Estimated by a model fitted to DFT

- anti-ThCr2Si2-type La2BiO2 (103) with a monoclinic CoGe (110) overlayer: surrogate r2SCAN+rVV10 work of separation W_sep 1.5 J/m²
- orthorhombic Na2PtO2 (001) with a body-centered cubic Na (100) overlayer: surrogate r2SCAN+rVV10 (remark: this method failed a lab check: work of separation) work of separation W_sep 0.6 J/m²
- cubic TbHg (110) with a hexagonal YSi2 (10-11) overlayer: surrogate r2SCAN+rVV10 work of separation W_sep 1.9 J/m²
- half-Heusler YPtSb (110) with a hexagonal BeO (11-20) overlayer: surrogate r2SCAN+rVV10 work of separation W_sep 0.6 J/m²
- tetragonal Nb3B2 (110) with a cubic ZrRh3 (110) overlayer: surrogate r2SCAN+rVV10 work of separation W_sep 5.1 J/m²
- Ca(111) on MoO2(−101) (tugarinovite structure): surrogate r2SCAN+rVV10 (remark: this method has passed no lab check, and failed one on pairs that react) work of separation W_sep 3 J/m²
- cubic Ar (100) with an orthorhombic ScAlO3 (100) overlayer: surrogate r2SCAN+rVV10 work of separation W_sep 0.2 J/m²
- B2 TbZn (111) with a cubic TiRu (110) overlayer: surrogate r2SCAN+rVV10 work of separation W_sep 3.2 J/m²